bcc Ta (111) on rock-salt NiO (100); ML-r2SCAN+rVV10 with HSE06 band edges (remark: this method failed a lab check); electron injection barrier 2.3 eV
bcc Ta (110) on cubic TiCoSb (110); ML-r2SCAN+rVV10 with HSE06 band edges (remark: this method failed a lab check); electron injection barrier 0.5 eV
cubic Nb$_3$Pt (110) on orthorhombic MoO$_3$ (100); ML-r2SCAN+rVV10 with HSE06 band edges (remark: this method failed a lab check); electron injection barrier 0.1 eV
orthorhombic VB (010) on monoclinic NdCuS$_2$ (001); ML-r2SCAN+rVV10 with HSE06 band edges (remark: this method failed a lab check; 4f levels left out); electron injection barrier 0.7 eV
TiSi$_2$ (111) [Fddd] on orthorhombic Sb$_2$Se$_3$ (100); ML-r2SCAN+rVV10 with HSE06 band edges (remark: this method failed a lab check); electron injection barrier 0.4 eV
fcc Al (111) on tetragonal ZnSnAs$_2$ (100); ML-r2SCAN+rVV10 with HSE06 band edges (remark: this method failed a lab check); electron injection barrier 0.3 eV
P4/mmm FeMg(101) on F-43m ZnS(110), fit 3; ML-r2SCAN+rVV10 with HSE06 band edges (remark: this method failed a lab check); electron injection barrier 1.1 eV
Cmmm BiTi8O7(010) on I4/mmm Ba2ZnN2(001); ML-r2SCAN+rVV10 with HSE06 band edges (remark: this method failed a lab check); electron injection barrier 0.4 eV
P-3m1 ZrTe2(0001) on Pmn21 Cu2HgSiSe4(010); ML-r2SCAN+rVV10 with HSE06 band edges (remark: this method failed a lab check); electron injection barrier 0.4 eV
fcc Ni (100) on tetragonal ThOTe (001); ML-r2SCAN+rVV10 with HSE06 band edges (remark: this method failed a lab check); electron injection barrier -0.2 eV
orthorhombic NiGe (001) on vacancy-ordered double perovskite Cs$_2$ZrCl$_6$ (110); ML-r2SCAN+rVV10 with HSE06 band edges (remark: this method failed a lab check); electron injection barrier 0.9 eV
tetragonal MnGa (001) on cubic NaBr (100); ML-r2SCAN+rVV10 with HSE06 band edges (remark: this method failed a lab check); electron injection barrier 1.3 eV
hexagonal AuSn (0001) on rhombohedral Bi$_2$Te$_3$ (0001); ML-r2SCAN+rVV10 with HSE06 band edges (remark: this method failed a lab check); electron injection barrier -0.8 eV
Fm-3m Pd(111) on Fm-3m RbI(100); ML-r2SCAN+rVV10 with HSE06 band edges (remark: this method failed a lab check); electron injection barrier 1.8 eV
Pm-3m NbIr3(110) on P21/c NdS2(100); ML-r2SCAN+rVV10 with HSE06 band edges (remark: this method failed a lab check; 4f levels left out); electron injection barrier -0.2 eV
cubic LaTe (100) on tetragonal BiOCl (001), lattice match 2; ML-r2SCAN+rVV10 with HSE06 band edges (remark: this method failed a lab check); electron injection barrier -0.5 eV
cubic ThN (100) on rosiaite-type PbSb$_2$O$_6$ (10$\bar{1}$2); ML-r2SCAN+rVV10 with HSE06 band edges (remark: this method failed a lab check); electron injection barrier 0.2 eV
tetragonal MnIr (112) on monoclinic AlNbO$_4$ (20$\bar{1}$), lattice match 4; ML-r2SCAN+rVV10 with HSE06 band edges (remark: this method failed a lab check); electron injection barrier 1.7 eV
hexagonal Re (10$\bar{1}$0) on cubic GaP (100); ML-r2SCAN+rVV10 with HSE06 band edges (remark: this method failed a lab check); electron injection barrier 1.5 eV
cubic CoSi (100) on orthorhombic InVO$_4$ (112), lattice match 3; ML-r2SCAN+rVV10 with HSE06 band edges (remark: this method failed a lab check); electron injection barrier 1.1 eV
Pm-3m TbZn(110) on C2/c SrGa4O7(001); ML-r2SCAN+rVV10 with HSE06 band edges (remark: this method failed a lab check; 4f levels left out); electron injection barrier 0.3 eV
P4/mmm Sr2Nb5O9(001) on P63cm YInO3(10-10); ML-r2SCAN+rVV10 with HSE06 band edges (remark: this method failed a lab check); electron injection barrier 0.1 eV
cubic ScPt$_3$ (100) on cubic BaSnO$_3$ (110); ML-r2SCAN+rVV10 with HSE06 band edges (remark: this method failed a lab check); electron injection barrier -0.5 eV
orthorhombic Nb$_2$B$_3$ (010) on rhombohedral NaYS$_2$ (0001); ML-r2SCAN+rVV10 with HSE06 band edges (remark: this method failed a lab check); electron injection barrier 0.2 eV
fcc Pt (111) on hexagonal ZnO (11$\bar{2}$0); ML-r2SCAN+rVV10 with HSE06 band edges (remark: this method failed a lab check); electron injection barrier 0.6 eV
monoclinic Ni$_3$Sn$_4$ (20$\bar{1}$) on rhombohedral WS$_2$ (0001); ML-r2SCAN+rVV10 with HSE06 band edges (remark: this method failed a lab check); electron injection barrier 0.6 eV
cubic CoSi (110) on vacancy-ordered double perovskite Cs$_2$ZrCl$_6$ (111); ML-r2SCAN+rVV10 with HSE06 band edges (remark: this method failed a lab check); electron injection barrier 1.6 eV
hexagonal NiSb (0001) on cubic AgBr (100); ML-r2SCAN+rVV10 with HSE06 band edges (remark: this method failed a lab check); electron injection barrier 0.6 eV
L12 ScRh$_3$ (100) on half-Heusler HoNiSb (110); ML-r2SCAN+rVV10 with HSE06 band edges (remark: this method failed a lab check; 4f levels left out); electron injection barrier 0.2 eV
cubic ScSb (100) on cubic CdS (100); ML-r2SCAN+rVV10 with HSE06 band edges (remark: this method failed a lab check); electron injection barrier 0.5 eV
Im-3m Fe(100) on I4/mmm Ba2ZnN2(001); ML-r2SCAN+rVV10 with HSE06 band edges (remark: this method failed a lab check); electron injection barrier 0.3 eV
hexagonal Pd$_2$Si (10$\bar{1}$0) on cubic NaCl (100), lattice match 2; ML-r2SCAN+rVV10 with HSE06 band edges (remark: this method failed a lab check); electron injection barrier 2.8 eV